These calculated values have been blurred a little, so none is exact.

Based on approximate HSE06+SOC, the valence band offset ΔE$_{v}$ (positive if lower in AlP$_{0.875}$Sb$_{0.125}$) for the Ge/AlP$_{1-x}$Sb$_{x}$ (x = 0.125) heterojunction, pseudomorphic on GaAs(110) is estimated at 1.15 eV.
Method: approximate HSE06+SOC; property: valence band offset ΔE$_{v}$ (positive if lower in Al$_{0.9375}$Ga$_{0.0625}$N); structure: In0.125Al0.875N/Al0.9375Ga0.0625N on AlN(0001) (remark: this method failed a lab check: barrier for holes); value: about 0.2 eV.
Method: approximate HSE06+SOC; property: valence band offset ΔE$_{v}$ (positive if lower in GaAs); structure: the In$_{0.4375}$Al$_{0.5}$Ga$_{0.0625}$P/GaAs heterojunction, pseudomorphic on GaAs(110); value: about -0.81 eV.
The entry for Ba0.5Sr0.5TiO3/Ba0.5Pb0.5TiO3 on Ba0.5Pb0.5TiO3(001) records the approximate dielectric-dependent hybrid+SOC valence band offset ΔE$_{v}$ (positive if lower in Ba$_{0.5}$Pb$_{0.5}$TiO$_{3}$) as -0.78 eV.
What does approximate HSE06+SOC give for the valence band offset ΔE$_{v}$ (positive if lower in In$_{0.625}$Ga$_{0.375}$As) of the In$_{x}$Al$_{1-x}$P (x = 0.875)/In$_{x}$Ga$_{1-x}$As (x = 0.625) heterojunction, pseudomorphic on InP(001)? about -0.49 eV.
Method: approximate HSE06+SOC; property: valence band offset ΔE$_{v}$ (positive if lower in MgS$_{0.375}$Se$_{0.625}$); structure: the Zn$_{x}$Mg$_{1-x}$Se (x = 0.4375)/MgS$_{1-x}$Se$_{x}$ (x = 0.625) heterojunction, pseudomorphic on InP(001); value: about 0.78 eV.
